# Properties predicted by machine learning for possibly hypothetical materials (not first-principles results)

When Ag vacancy in Ag2MgSnS4 [I-42m] is calculated with ML-r2SCAN+rVV10 with HSE06 band edges (remark: further charges may be stable), the charge-state transition level (0/-) referenced to the VBM is 0.2 eV.
We ran ML-HSE06 on a-Mg–Al–O–N (38 at.% Mg, 10.7 at.% Al, 45.6 at.% O and 5.6 at.% N) (remark: a learned potential made the glass) and found that its estimated electronic band gap taking tail states into account is 3.6 eV.
When amorphous Hf83As17 oxide is calculated with ML-r2SCAN+rVV10 (remark: a learned potential made the glass), the mass per unit volume is 8.5 g/cm³.
When a (100) slab of Au₃BC₃ [C2/m, monoclinic] is calculated with ML-r2SCAN, the γ_surf is 0.4 J/m^2.